| Crystal | Theory | Result |
|---|---|---|
| Pbam Bi2Al4O9(100) on R-3m Bi2Se3(0001) | ML-r2SCAN+rVV10 with HSE06 band edges | valence-band edge of Bi2Al4O9 above that of Bi2Se3 -0.08 eV |
| orthorhombic Sr3GeO (100)/orthorhombic Ag2SO4 (001) heterojunction, lattice match 2 | ML-r2SCAN+rVV10 with HSE06 band edges | valence-band edge of Sr3GeO above that of Ag2SO4 2.64 eV |
| hexagonal CuI (10-10)/orthorhombic La3TaO7 (100) heterojunction | ML-r2SCAN+rVV10 with HSE06 band edges | valence-band edge of CuI above that of La3TaO7 1.16 eV |
| TiO2 (112) (I41/amd)/hexagonal LaSeF (10-10) heterojunction | ML-r2SCAN+rVV10 with HSE06 band edges | valence-band edge of TiO2 above that of LaSeF -2.37 eV |